Estimates from a network trained on simulations.

crystal  symmetry  case  theory  remark  result
La3ScS6  #59  -  ML-r2SCAN+rVV10  -  formation energy per atom -2.46 eV/atom
Y7ScV8O32  #82  Va_{Sc}  ML-r2SCAN+rVV10 with HSE06 band edges  further charges may be stable  acceptor level (0/−) above E_v 1.45 eV
Fm-3m PbSe(110) on P-3m1 Sm2O2Se(01-11)  -  -  ML-r2SCAN+rVV10 with HSE06 band edges  4f levels left out  ΔE_v (PbSe relative to Sm2O2Se) 0.80 eV
(010)-oriented Sr2Cu2US5 surface  #12  from the bulk band edges  ML-HSE  -  IP 4.61 eV
CePdGe  Pnma  -  ML-r²SCAN  -  bulk modulus B 92 GPa
PuTa6CrAs2S15  I4mm  (112) surface  ML-r²SCAN  -  specific surface energy 0.47 J/m^2
RbCaGaTe3  #63  neutral Va_{Rb}, in the rubidium-rich limit  ML-r2SCAN+rVV10  -  defect formation energy 3.38 eV
IrGa/Si(100) interface  -  -  ML-r2SCAN with HSE06 band edges  this method failed a lab check  Φ_Bn 0.64 eV
InSb(110)/BaCeO3(010) heterointerface, lattice match 4  -  -  ML-r2SCAN+rVV10 with HSE06 band edges  -  ΔE_v (InSb relative to BaCeO3) 2.42 eV
BaMg2Sb2(0001)/Ba4As2O(001) heterointerface  -  -  ML-r2SCAN+rVV10 with HSE06 band edges  -  ΔE_v (BaMg2Sb2 relative to Ba4As2O) 0.30 eV
Ag  #194  isolated Sr solute atom  ML-r²SCAN  -  heat of solution with respect to the pure elemental solute 0.11 eV
FeGaSe3  P-3m1  -  ML-r2SCAN+rVV10  -  formation energy per atom -0.45 eV/atom
Mg4As2O9  #165  -  ML-r²SCAN  -  lattice contribution to the thermal conductivity at 300 K (directional average, single isotope per element, r2SCAN + BTE) 11.0 W/(m K)
RbHPO3F  #14  P_{Rb}  ML-r2SCAN with HSE06 band edges  further charges may be stable  donor level (+/0) above E_v 4.01 eV
amorphous silicon tantalum lanthanum oxide (Ta/(Si+Ta+La) = 0.23, La/(Si+Ta+La) = 0.11)  -  -  ML-HSE  a learned potential made the glass  predicted E_g (with band tails) 5.31 eV
Mn3Fe7O13Te  #219  -  ML-r2SCAN+U and HSE06  -  ε_s 15.7
Cs4Ge3Bi2Se8  R-3m  (0001) surface  ML-r²SCAN  -  specific surface energy 0.16 J/m^2
Cd3SeS2  #43  -  ML-r2SCAN+rVV10  -  electron effective mass m* 0.138 m_0
LiHo2AgTe4  #156  -  ML-r2SCAN+rVV10  -  rigidity modulus 15.5 GPa
ScIrGe  #62  neutral Va_{Ir}, in the iridium-rich limit  ML-r²SCAN  -  defect formation energy 2.30 eV
BiTa(P2O7)2  #14  -  ML-r²SCAN  -  hole effective mass 7.4 m_0
Li4InF7  #216  Sn_{In}  ML-HSE  further charges may be stable  donor level (+/0) above E_v 5.67 eV
(001)-oriented MgCaH4 surface  #14  -  ML-r²SCAN  -  IP 5.34 eV
In3TaTe4  #217  Te vacancy (Va_{Te}) diffusion, ion charge: 2, path: the easiest  ML-r2SCAN+rVV10 on a learned potential's paths  -  activation barrier for hopping 0.81 eV